SnSr2O3 [P21/c], V_{O} center, in the growth that favours it most
functional: ML-r2SCAN with HSE06 band edges
remark: further charges may be stable
formation energy with Fermi level in mid gap: 1.3 eV

BaCO3 [Pnma], Cl on O's site, in the growth that favours it most
functional: ML-r2SCAN with HSE06 band edges
remark: further charges may be stable
formation energy with Fermi level in mid gap: 2.9 eV

ZnS [F-43m], As_{S} center
functional: an ML model of the study of a defect (r2SCAN, against HSE06's band edges, with one trapped carrier's self-interaction removed)
remark: further charges may be stable
defect's formation energy in mid-gap, under the growth that favours it: 0.7 eV

Sc2GeSe4 [Fd-3m], N_{Se} center
functional: an ML model of the study of a defect (r2SCAN+rVV10, against HSE06's band edges)
remark: further charges may be stable
defect's formation energy in mid-gap, under the growth that favours it: 1.1 eV